Properties predicted by machine learning for materials that may not exist.

[ML-r2SCAN with HSE06's shift] non-crystalline Se₇₃Zn₂₇ (remark: a learned potential made the glass; this method failed a lab check): estimated E_g (Tauc) = 1.51 eV
[ML-r2SCAN with HSE06's shift] non-crystalline Se₇₆W₁₆Sb₈ (remark: a learned potential made the glass; this method failed a lab check): estimated E_g (Tauc) = 1.45 eV